Rough figures, taken from calculations and perturbed at random.

Using approximate DFT (r2SCAN), we find that the lowest obtained energy ΔE_min at 4.8 Å defect spacing and charge +2, measured from the closest-pair configuration for the Sn–S complex (Sn_In–S_As) in CuAu-type InGaAs2 (alloy in an ordered configuration) is about -0.3 eV.
The approximate DFT (r2SCAN) result for the segregation energy from bulk Si0.5Ge0.5 of F as an interstitial at the interface of Si0.5Ge0.5 on Si(111) (0.65×10¹⁴ per cm²) (remark: the alloy is an ordered stand-in) is 0.05 eV.
Using approximate DFT (r2SCAN), we find that the unrelaxed W_sep for a crystalline Ta3Lu/Al2O3 gate stack, interfacial oxygen 7 nm⁻² (remark: a learned potential made the glass) is about 2.19 J m-2.
For the binding energy of the complex for neutral pair from neutral constituents (positive means attraction) of the Te–N complex (Te_As–N_As) in GaAs, approximate hybrid DFT (HSE06) yields about -0.09 eV.
Approximate hybrid DFT (HSE06) dopant energy in bulk In0.25Ga0.75N relative to bulk GaN for O_N at the In0.25Ga0.75N/GaN(0001) interface (2.85 x 10^14 cm^-2): -0.53 eV.
With the approximate DFT (r2SCAN) functional, the lowest obtained energy ΔE_min at 3.69 Å defect spacing and charge 0, measured from the closest-pair configuration for the Y–F complex (Y_Zr–F_O) in HfZrO4 (Pc, #7, alloy in an ordered configuration) works out to 0.22 eV.
Based on approximate DFT (r2SCAN), the lowest obtained energy ΔE_min at 5.28 Å defect spacing and charge 0, measured from the closest-pair configuration for P on Se's site next to Re on W's site in 2H-WSe2 (P63/mmc) is estimated at 0.2 eV.
We consider the S–S complex (S_N–S_N) in AlN (remark: at or just beyond a band edge in HSE06), for which the approximate hybrid DFT (HSE06) double acceptor level (-2/-1) below Ec is about -0.3 eV.
In the case of 1L-LaOI/1L-ZrNCl (remark: this method failed a lab check: barrier for holes), the valence-band edge of ZrNCl above that of LaOI from approximate r²SCAN+rVV10 with HSE06 band edges is about -0.7 eV.
For the Em (3D) for Cl hopping between interstitial positions in ZnTe (+1 charge state) (remark: The final single points moved r2SCAN's barrier by -0.15 eV, so it depends on the k-points, or on which electronic state a run finds), the approximate DFT (r2SCAN) value is 1.05 eV.
Going by approximate hybrid DFT (HSE06), the highest TS energy among impurity hops for diffusion of O-site S via O vacancies in β-Ga2O3 (neutral) should be 3.3 eV.
The electron injection barrier for LaIr2 on β-Ga2O3(100) (remark: this method failed its lab check), according to approximate r²SCAN with HSE06 band edges, is about -0.51 eV.
The value we adopt for the approximate hybrid DFT (HSE06) transition level (+3/+5) above Ev of the Zn–C complex (Zn_Al–C_O) in alpha-Al2O3 (remark: C_O–Zn_Al(+5) may not be converged; C_O–Zn_Al(+3) has rearranged away from the named sites; the host may rearrange around C_O–Zn_Al(+5)) is about 1.3 eV.
For a system consisting of a RbH (100) [Fm-3m]/CuScO2 (10-10) [P63/mmc] stack, the approximate r²SCAN+rVV10 with HSE06 band edges conduction-band edge of RbH above that of CuScO2 is 0.52 eV.
The approximate DFT (r2SCAN) prediction for the segregation energy from bulk Si0.75Ge0.25 of nitrogen occupying germanium or silicon sites at the interface of silicon grown on (001)-oriented Si0.75Ge0.25 (1.66 x 10^14 cm^-2) (remark: another sort of site lies lower; the alloy is an ordered stand-in; a nearly equal site gives another shift) is about 0.0 eV.
